Estimates, from a fitted model

BiCl$_{5}$? ML-estimated formation energy is -0.71 eV atom⁻¹.
At room temperature, ordered Ba$_{0.75}$Sr$_{0.25}$S has an ML-estimated static dielectric constant ε(0) of 12.6.
The ML-estimated bandgap of Sr3GaYS6 lies near 3.43 electron volts.
MgSiN$_{2}$Yb$_{0.006}$Y$_{0.014}$O$_{0.03}$ (RT): ML-estimated heat conductivity = 27.0 W/(m K)